Surrogate-model predictions

According to surrogate r2SCAN+rVV10, a GaAsO4(0001) [P3121]/AlF3(0001) [R-3c] junction has a work of separation of 1.18 J m⁻². According to surrogate r2SCAN+rVV10, a LaNi2(110) [Fd-3m]/ZrO2(110) [Fm-3m] junction (remark: this method failed a lab check: work of separation) has a work of separation of 2.01 J m⁻². According to surrogate r2SCAN+rVV10, a PdCoO2(0001) [R-3m]/NiCl2(0001) [R-3m] junction (remark: this method failed a lab check: work of separation) has a work of separation of 1.03 J m⁻². According to surrogate r2SCAN+rVV10, a Co2MnAl(100) [Fm-3m]/TiW(100) [Fd-3m] [bcc (100)] junction has a work of separation of 4.49 J m⁻².